Y₄Ga₅Cu₅Ir₄Pt₄ [Cmmm, No. 65] by ML-r2SCAN meta-GGA => E_f -0.73 eV/atom
MnAlO(VO₄) [P2₁/c, No. 14], (010) slab, from the bulk band edges by ML-HSE06 hybrid DFT => ionization energy 7.34 eV
TiTa₃W₄ [Immm, No. 71] by ML-r2SCAN meta-GGA => electrical resistivity at 300 K 11.9 μΩ cm
P63/mmc Ti2GaC(0001) on F-43m GaAs(110) by ML-r2SCAN+rVV10 (remark: this method failed a lab check) => ideal work of separation (W_sep) 3.12 J m⁻²
ZnSiN₂ (zinc silicon nitride) [P3m1, No. 156] by ML-r2SCAN meta-GGA => low-frequency dielectric constant 20.0
single-layer ZrSe₃ in contact with Ti₃C₂Cl₂ by ML-r2SCAN+rVV10 => work per unit area to rigidly separate the interface 0.29 J m⁻²
CsAu4 [P-6m2], (10-13) surface by ML-r2SCAN meta-GGA => electron work function 3.19 eV
Cu₂ZnSi₃ [Pmm2, No. 25] by ML-r2SCAN meta-GGA => E_f 0.07 eV/atom
Rb3Fe2Cl8 [C2/m] by ML-HSE06 hybrid DFT => estimated energy band gap 0.00 eV
β-(Al₀.₇₅In₀.₂₅)₂O₃/β-(Al₀.₂₅Ga₀.₇₅)₂O₃ heterojunction, strained to β-Ga₂O₃ (2̄01) by an ML model of a dielectric-dependent hybrid+SOC (remark: this method failed a lab check) => conduction-band offset (second layer minus the first layer) -0.66 eV
ZrAl₂Ir₃Se₂ [P1̄, No. 2] by ML-r2SCAN meta-GGA => compression modulus 65 GPa
K₆HgSe₄ [P6₃mc, No. 186], (112̄0) slab, from the bulk band edges by ML-HSE06 hybrid DFT => ionization energy 3.38 eV